Formula	Functional	Remark	Static dielectric constant
amorphous Cu56B44 oxide	ML-r2SCAN	a learned potential made the glass	8.5
non-crystalline Te$_{41}$Ge$_{38}$Se$_{21}$	ML-r2SCAN	a learned potential made the glass	20.3
amorphous Ti44Ca30La26 oxide	ML-r2SCAN	a learned potential made the glass	20.6
non-crystalline HfO$_{2}$-PbO (molar ratio 92:8)	ML-r2SCAN	a learned potential made the glass	19.7
non-crystalline Mg$_{0.7}$Si$_{0.3}$O$_{0.6}$N$_{0.47}$	ML-r2SCAN	a learned potential made the glass	10.0
non-crystalline Ta$_{2}$O$_{5}$–Sc$_{2}$O$_{3}$ (55 mol% Ta$_{2}$O$_{5}$, 45 mol% Sc$_{2}$O$_{3}$)	ML-r2SCAN	a learned potential made the glass	19.9
amorphous Si7Se93	ML-r2SCAN	a learned potential made the glass	7.6
amorphous Al60Hf22P18 oxide	ML-r2SCAN	a learned potential made the glass	9.1